Estimated by a model fitted to DFT

crystal & method & remark & work of separation [J/m²] \\
\hline
P63/mmc Hf(10-10) on P63/mmc Ti2GaN(10-10) & ML-predicted r²SCAN+rVV10 & - & 2.8 \\
Pt2Si (100) (I4/mmm) with a Nb3B4 (001) (Immm) overlayer & ML-predicted r²SCAN+rVV10 & - & 4 \\
TaNi2 (001) (I4/mmm) with a NbAs (001) (I4_1md) overlayer & ML-predicted r²SCAN+rVV10 & - & 4.4 \\
SrNb4O6 (001) (P4/mmm) with a CuAu (110) (P4/mmm) overlayer & ML-predicted r²SCAN+rVV10 & - & 1.5 \\
PtP2 (100) (Pa-3) with a ScAlCO (10-11) (R-3m) overlayer & ML-predicted r²SCAN+rVV10 & - & 1.9 \\
Ba3SnO (100) (Pm-3m) with a WB2 (0001) (P6_3/mmc) overlayer & ML-predicted r²SCAN+rVV10 & - & 2.1 \\
YTaO4 (010) (P2/c) with an Al2O3 (100) (C2/m) overlayer & ML-predicted r²SCAN+rVV10 & - & 0.4 \\
RuIn3 (101) (P4_2/mnm) with an YB6 (110) (Pm-3m) overlayer & ML-predicted r²SCAN+rVV10 & this method failed a lab check: work of separation & 2.2 \\
Cr2AlC (0001) (P6_3/mmc) with a NiMnSb (110) (F-43m) overlayer & ML-predicted r²SCAN+rVV10 & - & 3.8 \\
TiRu (111) (Pm-3m) with a Bi3Se4 (0001) (R-3m) overlayer & ML-predicted r²SCAN+rVV10 & - & 2.4 \\
NiB (010) (Cmcm) with a Mo2N (100) (I4_1/amd) overlayer & ML-predicted r²SCAN+rVV10 & - & 4.1 \\
CuAu (101) on a VSi2 (11−21) substrate & ML-predicted r²SCAN+rVV10 & this method has passed no lab check, and failed one on pairs that react & 2.6 \\